Calculated results with some random noise added

- monoclinic HfO2 in P21/c, Zr occupying one Hf site paired with F on the O sublattice at nearest-neighbour distance: approximate HSE06 E_B (neutral) 0.58 eV
- diamond cubic Si in Fd-3m, N on Si's site next to Sn on Si's site: approximate HSE06 binding energy for all-neutral constituents 0.44 eV